* SrGeSb₂O₈ (space group C2/c, #15): ML-r²SCAN static dielectric constant ε0 10.5
* LaInW₂O₈ (space group I-4, #82): ML-r2SCANh static dielectric constant ε0 22.6